# Estimates from a network trained on simulations for real and hypothetical materials (not simulated directly)

- NaMg₄As₃ in R3̄m, Na_Mg defect, in the growth that favours it most: ML-r²SCAN with HSE06 band edges (remark: further charges may be stable) formation energy (E_F = E_g/2) 0.10 eV
- Al₄Cd₈Sb₃PSe₈ in P1: ML-DFT-HSE06 predicted E_g 1.60 eV